Calculated results with some random noise added

## HfO2 [Pca21], substitutional C on the O site and La substituting for Hf side by side
approximate HSE06 results
remark: the host may rearrange around C_O–La_Hf(+5); C_O–La_Hf(+5) may not be converged; the host may rearrange around C_O(+6); C_O(+6) may not be converged
binding energy of the complex formed via C_O(+6) + La_Hf(-1) → C_O–La_Hf(+5): 1.52 eV

## 4H-SiC, C substituting for Si next to an O_i interstitial
approximate HSE06 results
remark: C_Si–O_i can rearrange into a lower defect
binding energy evaluated at mid-gap: 1.06 eV